# Approximate values from a learned model for known or invented materials

Ca2MgPd2In3 (space group Cm)
functional: ML-r2SCAN
average sound velocity: 2.31 km s⁻¹

Mg3In3Ag24Sn7Pd2Pt2 (space group R-3m)
functional: ML-r2SCAN
average sound velocity: 1.79 km s⁻¹

ZrRuPtZn (space group F-43m)
functional: ML-r2SCAN
average sound velocity: 2.86 km s⁻¹

In2Ru3As (space group R-3m)
functional: ML-r2SCAN
average sound velocity: 2.71 km s⁻¹

PdMgTe4 (space group C2/m)
functional: ML-r²SCAN+rVV10
average sound velocity: 1.92 km s⁻¹

LaMg2Ti2 (space group I4/mmm)
functional: ML-r2SCAN
average sound velocity: 2.90 km s⁻¹

ScNbSnC (space group P2_1)
functional: ML-r2SCAN
average sound velocity: 3.80 km s⁻¹

Ni4As3Bi5 (space group R3)
functional: ML-r2SCAN
average sound velocity: 2.06 km s⁻¹

Tm2Ta4B3Rh11 (space group P4/nmm)
functional: ML-r2SCAN
average sound velocity: 3.10 km s⁻¹

Ba2CuZn3Ga4 (space group P-4m2)
functional: ML-r2SCAN
average sound velocity: 2.33 km s⁻¹

TaOs2Te4 (space group C2/m)
functional: ML-r2SCAN
average sound velocity: 2.35 km s⁻¹

Ir2CuIn4 (space group R-3m)
functional: ML-r2SCAN
average sound velocity: 1.76 km s⁻¹

Bi2InTe4 (space group R-3m)
functional: ML-r2SCAN
average sound velocity: 1.44 km s⁻¹

Mg4AgAu3 (space group Amm2)
functional: ML-r2SCAN
average sound velocity: 2.04 km s⁻¹

KCuF6 (space group R-3)
functional: ML-r2SCAN
average sound velocity: 2.26 km s⁻¹

Sr3Er3In8Co2Ir4 (space group Pmma)
functional: ML-r2SCAN
average sound velocity: 2.22 km s⁻¹

In6Co5Si3C4 (space group I4/mcm)
functional: ML-r2SCAN
average sound velocity: 3.51 km s⁻¹

K3NiNp2O9 (space group Cc)
functional: ML-r²SCAN+U
average sound velocity: 2.93 km s⁻¹

Sr2CoNiW4 (space group P4/mmm)
functional: ML-r2SCAN
average sound velocity: 2.32 km s⁻¹

PbTaSbO6 (space group P-31c)
functional: ML-r2SCAN
average sound velocity: 2.75 km s⁻¹

CuP2Se6 (space group C2)
functional: ML-r²SCAN+rVV10
average sound velocity: 1.75 km s⁻¹

Ag2AuSb4 (space group Cmmm)
functional: ML-r2SCAN
average sound velocity: 1.56 km s⁻¹

Sc3Ga2Ge4 (space group C2/m)
functional: ML-r2SCAN
average sound velocity: 3.29 km s⁻¹

Mo5C6 (space group Cmmm)
functional: ML-r2SCAN
average sound velocity: 5.62 km s⁻¹

Y3AuAl3 (space group C2/m)
functional: ML-r2SCAN
average sound velocity: 3.13 km s⁻¹

Ta4CoTi (space group P4/mcc)
functional: ML-r2SCAN
average sound velocity: 2.75 km s⁻¹

V4AuP2S (space group P-6m2)
functional: ML-r2SCAN
average sound velocity: 3.43 km s⁻¹

KTmS2 (space group R-3m)
functional: ML-r²SCAN+rVV10
average sound velocity: 3.03 km s⁻¹

Ca3ScAl7Si7 (space group P-3m1)
functional: ML-r2SCAN
average sound velocity: 4.65 km s⁻¹

Rb8NaHf2Mn (space group P-42m)
functional: ML-r2SCAN
average sound velocity: 1.32 km s⁻¹

LaSc3Ga6RhAu (space group Immm)
functional: ML-r2SCAN
average sound velocity: 3.04 km s⁻¹

Ba2RhPdSn4 (space group Amm2)
functional: ML-r2SCAN
average sound velocity: 2.01 km s⁻¹